Surrogate-model predictions

Formula & Symmetry & Case & Method & Remark & Result \\
\hline
La2O3 & P-3m1 & Sn migration by the interstitial mechanism, hexagonal, charge +2 & surrogate HSE06 hybrid DFT & - & migration barrier 1.16 eV \\
molybdenite (MoS$_2$) & P6$_3$/mmc & silver substitutional on molybdenum complexed with a sodium interstitial defect & ML-estimated HSE06 hybrid DFT & - & E$_{bind}$ for (Ag$_{Mo}$-Na$_{i}$)$^{-}$ from Ag$_{Mo}^{2-}$ + Na$_{i}^{+}$ (isolated defects minus complex) 0.98 eV \\
4H-SiC & P63mc & Ag on Si's site next to P on Si's site & ML-HSE06 hybrid DFT & - & E$_{bind}$ for (Ag$_{Si}$-P$_{Si}$)$^{0}$ from Ag$_{Si}^{-}$ + P$_{Si}^{+}$ (isolated defects minus complex) 0.71 eV \\
SiO$_2$ & P3$_2$21 & diffusion of oxygen-site bromine via oxygen vacancies, α-quartz, 1+ charge state & ML-estimated r2SCAN meta-GGA & - & migration barrier 4.85 eV \\
ferroelectric orthorhombic HfO$_2$ & - & chromium interstitial defect complexed with a copper interstitial defect & surrogate HSE06 hybrid DFT & - & E$_{bind}$ for neutral defects (isolated defects minus complex) 0.95 eV \\
ZnSe & - & gallium substitutional on selenium complexed with an oxygen interstitial defect & ML-estimated HSE06 hybrid DFT & - & E$_{bind}$ for (Ga$_{Se}$-O$_{i}$)$^{3+}$ from Ga$_{Se}^{3+}$ + O$_{i}^{0}$ (isolated defects minus complex) 0.8 eV \\
alpha-Al$_2$O$_3$ & R-3c & missing aluminum atom complexed with a copper interstitial defect & estimated HSE06 hybrid DFT & - & E$_{bind}$ for (V$_{Al}$-Cu$_{i}$)$^{2+}$ from V$_{Al}^{0}$ + Cu$_{i}^{2+}$ (isolated defects minus complex) 2.79 eV \\
tetragonal rutile SnO$_2$ & - & sodium substitutional on tin complexed with a zinc substitutional on tin & ML-predicted HSE06 hybrid DFT & shallow levels aren't counted & (+/0) level's depth below the conduction band minimum 2.35 eV \\
monoclinic ZrO$_2$ & - & iron substitutional on zirconium complexed with a strontium substitutional on zirconium & surrogate HSE06 hybrid DFT & - & E$_{bind}$ for Fermi level at the host's own trapped hole's level (isolated defects minus complex) 0.3 eV \\
Si & - & fluorine interstitial defect complexed with a lithium interstitial defect & surrogate HSE06 hybrid DFT & shallow levels aren't counted & (2+/0) level relative to the valence band maximum 0.29 eV \\
β-Ga$_2$O$_3$ & - & calcium substitutional on gallium complexed with a molybdenum substitutional on gallium & ML-estimated HSE06 hybrid DFT & shallow levels aren't counted & (+/0) level relative to the valence band maximum 2.44 eV \\
AlLaO$_3$ & R-3c & interstitial platinum diffusion, rhombohedral, 1+ charge state & ML-r2SCAN meta-GGA & - & migration barrier 1.88 eV \\
AlN & - & hydrogen interstitial defect complexed with a native nitrogen interstitial & ML-estimated HSE06 hybrid DFT & - & E$_{bind}$ for neutral defects (isolated defects minus complex) 3.86 eV \\
zinc-blende InP & F-43m & interstitial H next to interstitial Li & surrogate HSE06 hybrid DFT & - & E$_{bind}$ for neutral defects (isolated defects minus complex) 0.84 eV \\
Ge & - & nitrogen substitutional complexed with a lithium interstitial defect & estimated HSE06 hybrid DFT & - & E$_{bind}$ for neutral defects (isolated defects minus complex) 1.35 eV \\
h-BN & P63/mmc & Cd on B's site next to Mg on B's site & ML-HSE06 hybrid DFT & - & E$_{bind}$ for (Cd$_{B}$-Mg$_{B}$)$^{-}$ from Cd$_{B}^{-}$ + Mg$_{B}^{0}$ (isolated defects minus complex) 0.96 eV \\
GaN & - & bromine substitutional on nitrogen complexed with a silicon substitutional on gallium & surrogate HSE06 hybrid DFT & shallow levels aren't counted & (3+/+) level relative to the valence band maximum 2.22 eV \\
ZnO & - & diffusion of zinc-site titanium via zinc vacancies, neutral charge state & ML-r2SCAN meta-GGA & - & migration barrier 1.4 eV \\
ordered Hf$_{0.5}$Zr$_{0.5}$O$_2$ & Pc & fluorine substitutional on oxygen complexed with a silicon substitutional on hafnium, long-range-ordered alloy & ML-estimated HSE06 hybrid DFT & shallow levels aren't counted & (3−/5−) level relative to the valence band maximum 5.42 eV \\
α-quartz GeO$_2$ & - & fluorine substitutional on oxygen complexed with a titanium substitutional on germanium & ML-predicted HSE06 hybrid DFT & - & E$_{bind}$ for (F$_{O}$-Ti$_{Ge}$)$^{-}$ from F$_{O}^{-}$ + Ti$_{Ge}^{0}$ (isolated defects minus complex) 0.33 eV \\
diamond (C) & - & calcium substitutional complexed with an iron interstitial defect & surrogate HSE06 hybrid DFT & - & E$_{bind}$ for E$_F$ at the VBM (isolated defects minus complex) 2.11 eV \\
sinoite (Si$_2$N$_2$O) & - & fluorine substitutional on oxygen complexed with a hafnium substitutional on silicon & ML-HSE06 hybrid DFT & - & E$_{bind}$ for neutral defects (isolated defects minus complex) 0.79 eV \\
Cu$_2$O & Pn-3m & interstitial platinum diffusion, cuprite, 2+ charge state & ML-HSE06 hybrid DFT & - & migration barrier 1.08 eV \\
SnO & P4/nmm & interstitial titanium diffusion, tetragonal, 2+ charge state & estimated r2SCAN meta-GGA & - & migration barrier 0.97 eV \\
GaAs & - & hydrogen interstitial defect complexed with a manganese interstitial defect & surrogate HSE06 hybrid DFT & - & E$_{bind}$ for (H$_{i}$-Mn$_{i}$)$^{+}$ from H$_{i}^{+}$ + Mn$_{i}^{0}$ (isolated defects minus complex) 1.04 eV \\
rutile TiO2 & P42/mnm & Fe on Ti's site next to P on O's site & surrogate HSE06 hybrid DFT & - & E$_{bind}$ for E$_F$ at midgap (isolated defects minus complex) 0.81 eV \\
beta-Si3N4 & P63/m & Lu on Si's site next to Sr on Si's site & ML-HSE06 hybrid DFT & shallow levels aren't counted & (+/0) level relative to the valence band maximum 0.54 eV \\